Rough figures, taken from calculations and perturbed at random

approximate HSE06 run on monoclinic HfO2, nearest-neighbour configuration of substitutional C on the O site and the F-on-O substitution (remark: C_O–F_O(+5) may not be converged) finished: complex binding energy, C_O(+4) + F_O(+1) → C_O–F_O(+5) = -1.35 eV